## 4H SiC(11-20) on Fm-3m Mg2Sn(110)
ML-r2SCAN+rVV10 results
interface dipole: 1.04 eV